Estimates, from a fitted model

Columns: ML-estimated volume modulus [gigapascals]; ML-estimated shear modulus [GPa]; ML-estimated Knoop hardness [gigapascals]; ML-estimated thermal conductivity [W/mK]
Ba₀.₉₂Ni₄Sb₅.₉₃Sn₆.₀₇ | 90 45 5.01 17.0
Lu(Rh₂Ge)₂ | 190 72 7.2 10.2
FeSb₂Te₄ | 28 15 1.08 1.18
YSr₂Cu₄O₈ | 120 49 6.0 3.98
GeMoO₄ | 220 110 13.9 7.6
Pd₂N₃ | 90 37 6.6 25.4
Ba₀.₉₈Sr₀.₀₂CoO₂ | 90 32 4.94 2.16
orthorhombic Rb₄Si₂₄ (Cmcm) | 80 50 6.1 12.7
Ni₃Re | 250 110 4.38 37.5
Fe₀.₇₈Ni₀.₂₂ | 130 61 2.11 64
Nd2CuSe4O12 | 47 24 3.72 1.84
W0.3N0.7 | 180 80 14.0 25.2
GdMnSe₃ | 63 29 2.33 1.09
VSiS₅ | 20 14 2.42 2.22
NbMoAu | 210 80 4.28 35.9
La₃Ta₁₀FeO₃₁ | 190 80 8.3 2.44